Estimated by a model fitted to DFT

According to estimated HSE06, the In<sub>Ca</sub>–Cl<sub>i</sub> pair in fluorite CaF<sub>2</sub> (remark: shallow levels aren't counted) has an E(0/2−) - E<sub>VBM</sub> of 8.18 eV.
According to ML-estimated HSE06, the Ag<sub>Ga</sub>–Cu<sub>Ga</sub> pair in CuAu-I ordered As<sub>2</sub>GaIn (an ordered alloy) (remark: shallow levels aren't counted) has an E(0/1−) - E<sub>VBM</sub> of 0.11 eV.
According to ML-predicted HSE06, the N<sub>O</sub>–N<sub>O</sub> pair in monoclinic HfO<sub>2</sub> (remark: shallow levels aren't counted) has an E(6+/4+) - E<sub>VBM</sub> of 0.49 eV.
At the ML-estimated HSE06 level, the Cl<sub>P</sub>–H<sub>i</sub> pair in ZB InP (remark: shallow levels aren't counted) shows an E(3+/1+) - E<sub>VBM</sub> of 0.36 eV.
According to ML-HSE06, the Ti<sub>W</sub>–Ti<sub>W</sub> pair in 2H-Se<sub>2</sub>W [P6<sub>3</sub>/mmc] has a binding energy E<sub>b</sub> (neutral defects, isolated defects minus complex) of 0.11 eV.
According to ML-predicted HSE06, the Ge<sub>Mo</sub>–Nb<sub>Mo</sub> pair in molybdenite (MoS<sub>2</sub>) [P6<sub>3</sub>/mmc] (remark: shallow levels aren't counted) has an E(1−/2−) - E<sub>VBM</sub> of 0.66 eV.
According to ML-HSE06, the Mo<sub>Ga</sub>–Te<sub>O</sub> pair in monoclinic Ga<sub>2</sub>O<sub>3</sub> (remark: shallow levels aren't counted) has an E(5+/3+) - E<sub>VBM</sub> of 0.83 eV.
At the estimated HSE06 level, the Ga<sub>B</sub>–S<sub>As</sub> pair in cubic AsB [F-43m] shows a binding energy E<sub>b</sub> ((Ga<sub>B</sub>-S<sub>As</sub>)[1+] formed from Ga<sub>B</sub>[0] + S<sub>As</sub>[1+], isolated defects minus complex) of 0.39 eV.